Estimated by a model fitted to DFT

crystal; functional; remark; work of separation [J/m²]
Pnma Cr3C2(101) on C2/m Ni3Sn4(001); ML-predicted r2SCAN+rVV10; -; 3.16
PaAs(100) covered by TbMg(100); ML-predicted r2SCAN+rVV10; -; 2.3
P4/mbm Ta3B2(111) on I-42d CdGeAs2(110); ML-predicted r2SCAN+rVV10; this method failed a lab check: work of separation; 2.88
rhombohedral GeTe(11-20) covered by NbAs(001); ML-predicted r2SCAN+rVV10; this method failed a lab check: work of separation; 2.89
Pb2O3(10-2) covered by Au(100); ML-predicted r2SCAN+rVV10; this method failed a lab check: work of separation; 0.89
SmSF(001) covered by MnIr(112); ML-predicted r2SCAN+rVV10; this method failed a lab check: work of separation; 1.76
Ti(0001) covered by In(001); ML-predicted r2SCAN+rVV10; -; 2.73
Sr2Sn(001) covered by PdGe(101); ML-predicted r2SCAN+rVV10; this method failed a lab check: work of separation; 1.73
SnSe(100) (Pnma) covered by TiAl(110); ML-predicted r2SCAN+rVV10; this method failed a lab check: work of separation; 1.34
CaTiO3(001) covered by Pd(111); ML-predicted r2SCAN+rVV10; this method failed a lab check: a work of adhesion's change between two substrates; 1.18
Sb2Te(0001) covered by NbGa3(001); ML-predicted r2SCAN+rVV10; -; 1.21
Fd-3m LiGa(110) on R-3m RbLaSe2(10-14); ML-predicted r2SCAN+rVV10; this method failed a lab check: work of separation; 0.58
Sr3As4(010) covered by PbI2(0001) [4H polytype]; ML-predicted r2SCAN+rVV10; -; 0.29
PtS(101) covered by Ba2ZnBi2(010); ML-predicted r2SCAN+rVV10; -; 1.21
P63/mmc Zr3Al3C5(0001) on Fm-3m Rh(111); ML-predicted r2SCAN+rVV10; -; 4.47
Ba4Sb2O(001) covered by triclinic HfZrO4(001) [baddeleyite (001)]; ML-predicted r2SCAN+rVV10; -; 1.04